Crystal; Symmetry; Case; Theory; Work function [eV]
Si3Te2Se2; C2/m; (131) surface; ML-r²SCAN+rVV10; 4.72